Machine-learning estimates, not calculations

Cmc2_1 WP2(010)/P4/mmm CuAu(101) junction | estimated r²SCAN+rVV10 | W_sep 1.75 J m-2
R-3m CuGaO2(01-12)/Fm-3m AgCl(100) junction | estimated r²SCAN+rVV10 | W_sep 0.73 J m-2
P63/mmc Ru(0001) on Fm-3m LuS(100) | estimated r²SCAN+rVV10 | W_sep 2.55 J m-2
P-3m1 Ti2O(0001)/Pnma SrCO3(001) junction | estimated r²SCAN+rVV10 (remark: this method failed a lab check: work of separation) | W_sep 0.96 J m-2